# Properties predicted by machine learning for known or invented materials

ML-r2SCAN+rVV10 run on film of rhombohedral GeSb2Te4(0001) on cubic Fe3Si(110) (remark: this method failed a lab check) finished: work of separation = 1.39 J/m²
ML-r2SCAN+rVV10 run on film of tetragonal YSi2(001) on cubic Ge(111) (remark: this method failed a lab check) finished: work of separation = 1.83 J/m²
ML-r2SCAN+rVV10 run on film of hexagonal Ti2InN(0001) on cubic Cu(111), lattice match 3 (remark: this method failed a lab check) finished: work of separation = 4.28 J/m²
ML-r2SCAN+rVV10 run on film of orthorhombic CsO(010) on orthorhombic TaB(001), lattice match 3 (remark: this method failed a lab check) finished: work of separation = 1.81 J/m²
ML-r2SCAN+rVV10 run on film of orthorhombic CrB(010) on cubic ScSb(100) (remark: this method failed a lab check) finished: work of separation = 2.84 J/m²
ML-r2SCAN+rVV10 run on I4/mcm Hf2Si(101) on R-3c Al2O3(11-23) (remark: this method failed a lab check) finished: work of separation = 2.21 J/m²
ML-r2SCAN+rVV10 run on film of hexagonal ScAl3C3(0001) on cubic CaTe(100), lattice match 2 (remark: this method failed a lab check) finished: work of separation = 0.91 J/m²
ML-r2SCAN+rVV10 run on film of tetragonal Gd2BiO2(001) on rhombohedral InF3(10-14), lattice match 2 (remark: this method failed a lab check) finished: work of separation = 3.39 J/m²